Machine-learning estimates, not calculations

formula & method & remark & result \\
\hline
cubic CuI (100) with a tetragonal Ta2B (001) overlayer & estimated r2SCAN+rVV10 & this method failed a lab check: work of separation & work of interfacial separation 2.02 J/m^2 \\
Fm-3m Cu(111) on P-3c1 Mg4Nb2O9(0001) & estimated r2SCAN+rVV10 & this method failed a lab check: work of separation & work of interfacial separation 0.74 J/m^2 \\
matlockite-structured LaOBr (001)–Mg (0001) interface & estimated r2SCAN+rVV10 & this method failed a lab check: a work of adhesion's change between two substrates & work of separation (WoS) 0.2 J/m^2 \\
Fm-3m Co(100) on Fm-3m RbBr(100) & estimated r2SCAN+rVV10 & this method failed a lab check: work of separation & work of interfacial separation 0.27 J/m^2 \\
1T'-MoTe2 (001) with a rhombohedral Ni3S2 (21-31) overlayer & estimated r2SCAN+rVV10 & - & work of interfacial separation 0.34 J/m^2 \\
tetragonal CoSn2 (101) with a tetragonal Zr2Si (101) overlayer & estimated r2SCAN+rVV10 & - & work of interfacial separation 3.1 J/m^2 \\
Pm-3m LuPd(111) on P21 Te2O5(001) & estimated r2SCAN+rVV10 & this method failed a lab check: work of separation & work of interfacial separation 3.22 J/m^2 \\
body-centered tetragonal In (101) with a cubic YSe (100) overlayer & estimated r2SCAN+rVV10 & - & work of interfacial separation 1.08 J/m^2 \\
perovskite NdScO3 (001) with a cubic BaZrO3 (110) overlayer & estimated r2SCAN+rVV10 & - & work of interfacial separation 3.01 J/m^2 \\
cubic LiBr (100) with a cubic Co2MnSi (110) overlayer & estimated r2SCAN+rVV10 & this method failed a lab check: work of separation & work of interfacial separation 0.4 J/m^2 \\
tetragonal CuGaSe2 (101) with an orthorhombic HfSi (001) overlayer & estimated r2SCAN+rVV10 & this method failed a lab check: work of separation & work of interfacial separation 1.59 J/m^2 \\
rhombohedral CaPtF6 (11-20) with a cubic TiN (100) overlayer & estimated r2SCAN+rVV10 & this method failed a lab check: work of separation & work of interfacial separation 2.63 J/m^2 \\
hexagonal NbSi2 (10-11) with a β-Ta2N (10-10) overlayer & estimated r2SCAN+rVV10 & - & work of interfacial separation 3.89 J/m^2 \\
Pnma Ni2Si(001) on Fm-3m Rb2TeCl6(110) & estimated r2SCAN+rVV10 & this method failed a lab check: work of separation & work of interfacial separation 0.59 J/m^2 \\
tetragonal Co2B (101) with a trigonal IrGe4 (10-10) overlayer & estimated r2SCAN+rVV10 & - & work of interfacial separation 3.26 J/m^2 \\
rhombohedral RbLuO2 (0001) with a hexagonal Ru (10-10) overlayer & estimated r2SCAN+rVV10 & this method failed a lab check: work of separation & work of interfacial separation 0.65 J/m^2 \\
hexagonal WC (10-10) with a cubic SrPd2 (111) overlayer & estimated r2SCAN+rVV10 & - & work of interfacial separation 2.69 J/m^2 \\
tetragonal FePt (101) with a TiSi2 (010) (Fddd) overlayer & estimated r2SCAN+rVV10 & - & work of interfacial separation 3.42 J/m^2 \\
Fddd TiSi2(001) on P6/mmm YSi2(10-10) & estimated r2SCAN+rVV10 & - & work of interfacial separation 2.24 J/m^2 \\
orthorhombic P (010) with a rhombohedral RbLaO2 (10-14) overlayer & estimated r2SCAN+rVV10 & - & work of interfacial separation 0.47 J/m^2 \\
zircon-type NbBO4 (100) with a cubic DyH2 (111) overlayer & estimated r2SCAN+rVV10 & this method failed a lab check: work of separation & work of interfacial separation 2.42 J/m^2 \\
orthorhombic Hf3AlN (001) with a monoclinic MoO2 (100) overlayer & estimated r2SCAN+rVV10 & - & work of interfacial separation 2.79 J/m^2 \\
rhombohedral YOF (01-12) with an orthorhombic HfTe5 (010) overlayer & estimated r2SCAN+rVV10 & this method failed a lab check: work of separation & work of interfacial separation 0.27 J/m^2 \\
trigonal GeO2 (10-11) with a hexagonal CdSe (11-20) overlayer & estimated r2SCAN+rVV10 & - & work of interfacial separation 0.72 J/m^2 \\